crystal  symmetry  case  method  remark  result
Li2ZrUN4  I-4m2, tetragonal  -  ML-r²SCAN  -  hole mass 0.84 m_e
Ti4PtSn11  P4/mmm  (111) surface  ML-r²SCAN  -  surface energy 0.63 J/m²
Ac2Pu2O7  Fd-3m, cubic  (311) face  ML-r2SCAN+U  -  surface energy 1.15 J/m²
cubic ruthenium aluminide (100) with an orthorhombic platinum monogermanide (001) overlayer  -  -  ML-r2SCAN+rVV10  this method failed a lab check  work of separation 4.46 J/m²
RbTlCdCl6  P312, trigonal  -  ML-r2SCAN+rVV10  -  hole mass 9.9 m_e
Na3Li3Al3Ge6P13  Pc, monoclinic  -  ML-r2SCAN and r2SCAN+rVV10  -  electronic permittivity 8.2
KTl7U2O10  Pm, monoclinic  -  ML-r²SCAN  -  mean linear thermal expansion at 300 K 16.2 ppm/K
La2CuMnS5  Cmc21, orthorhombic  neutral missing Cu atom (v_Cu), Cu-rich regime  ML-r²SCAN  -  formation energy 1.11 eV